Surrogate-model predictions

Calculations on Ag substituting for Hf complexed with Te substituting for O in hafnium oxide (HfO₂) (Pca2₁, orthorhombic) with ML-estimated HSE06 yield a pairing energy for (Ag_Hf–Te_O)[4-] formed from Ag_Hf[3-] + Te_O[-] (positive if bound) of 0.73 eV.